Estimates, from a fitted model

For each compound: ML-estimated bulk modulus [gigapascals]; ML-estimated formation energy [eV/atom]; ML-estimated Young's modulus [GPa]; ML-estimated heat conductivity [W m⁻¹ K⁻¹]; ML-estimated atomic volume [Å³]
Co1 Fe1 Ir1 Re1 is 279 -0.09 360 25.4 12.83
Nb1 Se1 Zr1 is 111 -0.97 160 9.7 19.17
Mn4 N1 O15 P3 is 80 -2.10 90 3.16 12.23
Li4 S3 Sn1 is 34.9 -1.20 55 2.24 18.40
Ag4 Bi12 La1 is 54 -0.10 45 7.1 29.0
Fe0.97As0.1Sb1.9 (space group I4/mcm, tetragonal) is 91 -0.08 170 3.22 20.0
Ge1 H2 O5 V1 (space group P4/nmm, tetragonal) is 72 -1.82 120 3.27 10.07
BH4B3 is 9.6 -0.08 18 10.1 10.14